1. Cu3TaO8 [Immm]: ML-HSE06 predicted energy gap 0.45 eV
2. RbSiON [Pca21]: ML-HSE06 predicted energy gap 4.85 eV
3. Cu3AuNi2 [Ibam]: ML-HSE06 predicted energy gap 0.00 eV
4. RbAlTe2 [Fddd]: ML-HSE06 predicted energy gap 2.84 eV
5. La5Rh3Se2 [R-3m]: ML-HSE06 predicted energy gap 0.00 eV
6. C20H16La4O4 [P-1]: ML-HSE06 predicted energy gap 3.94 eV
7. Cu3Ga3Te4Se2 [C2]: ML-HSE06 predicted energy gap 1.31 eV
8. K12SrTe4Se11 [P1]: ML-HSE06 predicted energy gap 1.62 eV
9. BaYMg6 [P-6m2]: ML-HSE06 predicted energy gap 0.00 eV
10. Be3Sb2P4 [P21212]: ML-HSE06 predicted energy gap 0.61 eV
11. NaCuZrS3 [Cmcm]: ML-HSE06 predicted energy gap 1.38 eV
12. FeHSe2 [Pca21]: ML-HSE06 predicted energy gap 1.68 eV
13. Na2InSbSe4 [P2221]: ML-HSE06 predicted energy gap 2.03 eV
14. Sm3B13S3N8O9 [P-1]: ML-HSE06 (remark: 4f levels left out) predicted energy gap 3.79 eV
15. LaNiSiO4Cl [C2/c]: ML-HSE06 predicted energy gap 5.00 eV
16. Ba6Bi3As [P21/c]: ML-HSE06 predicted energy gap 0.97 eV
17. ordered Sr0.875Ca0.125ZnSi [P63mc]: ML-HSE06 predicted energy gap 0.00 eV
18. RbHfAsSe [R3m]: ML-HSE06 predicted energy gap 1.05 eV
19. Ce4H6C3(BV4O16)(VO4) [P21]: ML-HSE06 predicted energy gap 2.66 eV
20. Zr3Zn2In2N3 [Amm2]: ML-HSE06 predicted energy gap 0.00 eV
21. ordered Sr0.4Ca0.6SiAg2Te2S2 [C2/c]: ML-HSE06 predicted energy gap 1.89 eV
22. BiTePd2S [P3m1]: ML-HSE06 predicted energy gap 0.00 eV
23. YGaTe2 [Pm]: ML-HSE06 predicted energy gap 0.56 eV
24. HfGe2F8 [C2/m]: ML-GW (G₀W₀@r2SCAN) predicted energy gap 7.87 eV